ML-r²SCAN predicts that Li₄GdSbO₆ (C2, monoclinic) has a high-frequency relative permittivity of 3.46. ML-r²SCANh gives Al₂O(TeO₃)₂ (P-3m1, trigonal) a high-frequency relative permittivity of 3.27.